Rough figures, taken from calculations and perturbed at random

formula  space group  system  theory  remark  result
Hf0.5Zr0.5O2 in hafnia's polar orthorhombic form, with Hf and Zr in alternate (001) planes  -  W substituting for Hf and an empty O lattice site side by side  approximate HSE06  -  association energy for W_Hf(+1) + v_O(+2) → W_Hf–v_O(+3) 0.66 eV
wurtzite GaN  P63mc  Be_Ga-V_Ga pair  approximate HSE06  Be_Ga–v_Ga can rearrange into a lower defect  association energy for Be_Ga(-1) + v_Ga(-1) → Be_Ga–v_Ga(-2) 0.29 eV
4H-SiC  P63mc  C_Si-N_C complex  approximate HSE06  -  energy lowering upon pairing, C_Si(0) + N_C(+1) + 2 e⁻ → C_Si–N_C(-1) 2.12 eV
diamond  -  S atom occupying a C site  approximate HSE06  -  position of the +1/0 level above the VBM 3.73 eV
zinc-blende AlAs  -  Sb(i) in the -1 charge state  approximate r2SCAN  In r2SCAN a form with the displaced host atom further from the guest, or the host further rearranged, lies up to 0.6 eV below the lowest compact form  migration energy (in all three dimensions) 0.37 eV
Ga2O3  C2/m  vacancy-assisted In on Ga sites (with V_Ga) with charge -3, β-phase  approximate HSE06  The r2SCAN search in the smaller supercell gave a path whose top lies 0.4 eV above this path's highest saddle in that same cell  migration barrier (along [0 1 0]) 1.95 eV
monoclinic HfO2  -  interstitially diffusing Ta with charge +2, unpaired electrons: 1  approximate r2SCAN  -  long-range migration barrier (along [1 0 1]) 2.41 eV
Si2N2O  Cmc21  V_O-V_O pair  approximate HSE06  -  E(+2/0) − E_VBM 1.61 eV
InGaZnO4  P2/m  N_O-Zn_Ga complex, an ordered alloy  approximate HSE06  -  binding energy (positive if they attract) (N_O(0) + Zn_Ga(-1) → N_O–Zn_Ga(-1)) 0.1 eV
litharge-type SnO  -  one F atom in place of a host O atom with an empty Sn lattice site as its nearest neighbour  approximate HSE06  -  binding energy of the neutral pair 1.66 eV
monoclinic ZrO2  P21/c  1NN complex of a single O vacancy with Si at a site normally held by Zr  approximate HSE06  some electrons of Si_Zr(-2) may be the host's own  energy released by the reaction Si_Zr(-2) + v_O(0) → Si_Zr–v_O(-2) 0.94 eV
wurtzite BeO  P63mc  F_O-V_O pair  approximate HSE06  -  complex binding energy for total charge 0 1.37 eV
β-Si3N4  -  Al in place of one Si atom paired with Mg on the Si site  approximate HSE06  -  pair binding energy at total charge 0 0.46 eV
bulk 2H-WS2  -  vacancy left by a missing S atom with a single Re atom replacing W as its nearest neighbour  approximate HSE06  the donor level of Re_W is probably too deep  binding energy (positive if they attract) (Fermi level at the conduction band's bottom) 1.15 eV
c-BN  -  Be substituting for B adjacent to Be substituting for B  approximate HSE06  -  transition level above valence band (-1/-2) 1.07 eV
wurtzite AlN  P63mc  nearest-neighbor pair of Y on the Al site and Be in place of one Al atom  approximate HSE06  -  reaction energy gain for Be_Al(-1) + Y_Al(0) → Be_Al–Y_Al(-1) 0.09 eV